Estimates, from a fitted model

# ML-estimated C11 [GPa]; ML-estimated highest phonon frequency ω_max [wavenumbers]
Ni2SIn: 151, 354
YNi2B2N: 318, 962
Ta0.8W0.2: 308, 181
F4Mn: 54, 692
AgBiCl6K2: 40.3, 280
In7Ir3: 185, 206
RuTe: 196, 233
F29Mg3Rb5Y6: 115, 533
N1.8Bi0.2: 41.5, 2434
CaCl3Rb: 52, 264
Cs6O7Pt2: 52, 680